| crystal | theory | remark | unrelaxed work of separation [J/m²] |
|---|---|---|---|
| Os₃Mg deposited on a-SiO₂ | ML-DFT (r2SCAN) | a learned potential made the glass | 1.49 |